Surrogate-model predictions

At the ML-predicted r2SCAN+rVV10 level, P-421c Pd4Se(001) on P-3m1 BaMg2P2(0001) (remark: this method failed a lab check: work of separation) shows a work of separation of 2.58 J/m2.